YMg3Ni2 [No. 12], (201) surface plane
functional: ML-r²SCAN
surface energy γ: 1.05 J/m²